* CrO₅PTa₂ (space group P1̄): ML-r2SCAN+U formation enthalpy -2.46 eV atom⁻¹
* Br₅GaTl₄ (space group P2₁2₁2): ML-r2SCAN and r2SCAN+rVV10 static ε_r 20.0
* amorphous La67Hf33 oxynitride with 31% N: ML-r2SCAN+rVV10 (remark: a learned potential made the glass) energy of formation ΔE_f -3.03 eV atom⁻¹
* Bi₄KNa₃O₄₈P₁₆ (space group P1̄): ML-DD-RSH-CAM with spin-orbit coupling estimated band gap 8.16 eV
* As₄Fe₄Sc₃ (space group Immm): ML-DFT-r2SCAN plasma frequency 1.76 eV
* Ca₄O₆V (space group R3̄c), Ca–V antisite pair, charge: 0: ML-DFT-r2SCAN formation energy of a close antisite pair 2.94 eV
* glassy C₁₁Fe₅₉Ga₁₃Ir₁₇: ML-DFT-r2SCAN (remark: a learned potential made the glass; the modulus is about 15% above a fully relaxed glass's) tensile modulus 136 GPa
* CaMgO₄ (space group Cmcm): ML-DFT-r2SCAN compression modulus 104 GPa
* P₄S₃Se₃ (space group Pmc2₁), B substituting for P: ML-DFT-HSE06 (remark: further charges may be stable) E(0/1+) - E_VBM 0.28 eV
* Hg₀.₁₂₅Mg₀.₈₇₅S–MgS heterointerface on GaAs(110): ML-HSE06+SOC (remark: this method failed a lab check) hole barrier from the first layer into the second layer 0.42 eV
* NiCu6Ge2 (space group Immm): ML-DFT-r2SCAN plasma frequency 5.65 eV
* Ca₅OS₄ (space group I4): ML-DFT-r2SCAN ion-clamped dielectric constant (r²SCAN) 4.42
* As8Te9 (space group R-3m): ML-r2SCAN+rVV10 plasma frequency 0.64 eV
* MoSSe monolayer (S side down)/Nb₂CS₂ interface: ML-r2SCAN+rVV10 with HSE06 band edges (remark: this method failed a lab check) electron Schottky barrier 1.20 eV
* Cmcm Ta3N5(110) on P63/mmc WS2(0001): ML-r2SCAN+rVV10 (remark: this method failed a lab check) interfacial work of separation 0.48 J/m^2
* CaSnO₃–PbZrO₃ heterointerface on SrSnO₃(001): an ML model of a dielectric-dependent hybrid+SOC (remark: this method failed a lab check) hole barrier from the first layer into the second layer -1.53 eV
* PdPt₂Y₂ (space group P4/mbm): ML-DFT-r2SCAN plasma frequency 4.13 eV
* InNiSr (space group Pnma), neutral Ni vacancy, Ni-rich limit: ML-DFT-r2SCAN defect formation enthalpy ΔH_f 0.23 eV
* P-3m1 Sb2Te(0001) on Fm-3m Cs2PtCl6(110): ML-r2SCAN+rVV10 with HSE06 band edges (remark: this method failed a lab check) electron Schottky barrier 0.48 eV
* Hg₀.₆₂₅Zn₀.₃₇₅Se–MgSe₀.₄₃₇₅Te₀.₅₆₂₅ heterointerface on InP(001): ML-HSE06+SOC (remark: this method failed a lab check) hole barrier from the first layer into the second layer 0.18 eV
* Ti2Au2C (space group R-3m), (01-12) surface: ML-DFT-r2SCAN γ_surf 1.58 J/m^2
* SnO₂ (tin dioxide) (space group Fdd2), (110) slab: ML-DFT-r2SCAN γ_surf 0.82 J/m^2
* LaYRhIr (space group F-43m): ML-DFT-r2SCAN plasma frequency 3.44 eV
* Ge₀.₅₅Ti₀.₄₅O₂ glass: ML-r2SCAN+rVV10 (remark: a learned potential made the glass) energy of formation ΔE_f -2.40 eV atom⁻¹